{"formula": "CdAu2SiTe4", "sg": "#121", "xc": "ML-DFT-r2SCAN", "formation energy [eV per atom]": -0.13}
{"formula": "ZnAl2O4(110) with a CaZrO3(001) overlayer", "xc": "ML-r2SCAN+rVV10", "remark": "this method failed a lab check", "work of separation [J/m²]": 2.69}